ML-r2SCAN+rVV10 gives cubic SrS(100) grown on cubic SiC₂N₄(110) (remark: this method failed a lab check) a work of separation of 0.37 J m⁻². ML-r2SCAN+rVV10 predicts that L21 Co₂FeAl(111) grown on orthorhombic Bi₂SiO₅(110), coincidence cell 2 (remark: this method failed a lab check) has a work of separation of 2.16 J m⁻².